orthorhombic NdCaCsTe3 (space group Pmmn), interstitial H atom, growth conditions most conducive to defect formation
functional: ML-r2SCAN+rVV10 with HSE06 band edges
remark: further charges may be stable
formation energy (E_F = E_g/2): 1.79 eV

hexagonal CaTa4O11 (10-12) covered by cubic ScNiSb (100)
functional: ML-r2SCAN+rVV10 with HSE06 band edges
band offset VBM(film) − VBM(substrate): 4.05 eV

orthorhombic Y4AsP3Pt20 (space group Ama2)
functional: ML-r2SCAN
predicted VBM–CBM gap: 0.00 eV

huntite-type thulium aluminum borate
functional: ML-r2SCAN
total (electronic + ionic) dielectric constant: 10.2